These calculated values have been blurred a little, so none is exact.

In this work, the n-type SBH for the cobalt monoboride (001) (Pnma)/ruthenium diarsenide (010) (Pnnm) interface (remark: this method failed a lab check: a barrier's change between two metals on one substrate) at the approximate r2SCAN+rVV10 with HSE06 band edges level is 0.04 eV.
Method: approximate PBE0; property: E_bind (B_Si× + Ga_Si× → (B_Si–Ga_Si)×, isolated defects minus complex); structure: the B–Ga complex (BSi–GaSi) in quartz (SiO2) (No. 154) (remark: the host may rearrange around B_Si–Ga_Si(0)); value: 0.96 eV.
Modelling Be substituting for Ge or Si at the Si0.75Ge0.25/Si(001) heterointerface (0.84×10¹⁴ per cm²) (remark: the alloy is an ordered stand-in) with approximate r²SCAN, one finds that the segregation energy from bulk Si0.75Ge0.25 is 0.04 eV.
Entry for Y on La's site next to interstitial O in hexagonal La2O3 (P-3m1): approximate HSE06 (0/-2) level relative to the valence band maximum = about 1.79 eV.
For V_Al-mediated Ta_Al diffusion in fcc Al (No. 225), we find the approximate r²SCAN Arrhenius activation energy for diffusion to be about 2.9 eV.
The approximate r2SCAN with hybrid band edges result for the valence band offset (barrier for holes from Ge into Sc0.8Ta0.2O1.7) of Sc0.8Ta0.2O1.7 in contact with germanium (remark: a learned potential made the glass; this method failed its lab check) is about 2.61 eV.
Next is the Sr–vacancy complex (SrHf–VO) in baddeleyite-type HfO2, where approximate HSE06 puts the (-1/-2) level's depth below the conduction band minimum at about 0.06 eV.
The approximate r²SCAN prediction for the partition energy ΔE_part (Si0.75Ge0.25 − Si) of interstitial lithium at the interface of Si0.75Ge0.25 grown on (110)-oriented silicon (1.19×10¹⁴ per cm²) (remark: the alloy is an ordered stand-in) is about -0.06 eV.
If you need the unrelaxed W_sep for alumina covered by crystalline Hf3Nb, with 4.5 O/nm² at the interface (remark: a learned potential made the glass), approximate r²SCAN gives about 2.1 J m-2.
For a system consisting of the N–Li complex (N_O–Li_i) in m-HfO2, the approximate HSE06 E_bind (neutral defects, isolated defects minus complex) is about 4.29 eV.
The energy at the substitutional site in the third Si atomic layer relative to the main interface site obtained with approximate HSE06 for Te substituting for Ge or Si at the Si0.5Ge0.5/Si(001) heterointerface (1.69×10¹⁴ per cm²) (remark: the alloy is an ordered stand-in) is -0.01 eV.
